Values estimated by a neural network for possibly hypothetical materials (not simulated directly)

TiO(SeO3) (Pnma), Se on O's site by ML-r2SCAN with HSE06 band edges (remark: further charges may be stable) → (+/0) donor level above the valence band 2.1 eV